{"formula": "Pd2RhCo3", "sg": "P4/mmm", "xc": "ML-r2SCAN", "imaginary part of the interband dielectric function at 1 eV": 44}
{"formula": "IrAuZn", "sg": "P4/nmm", "xc": "ML-r2SCAN", "imaginary part of the interband dielectric function at 1 eV": 41}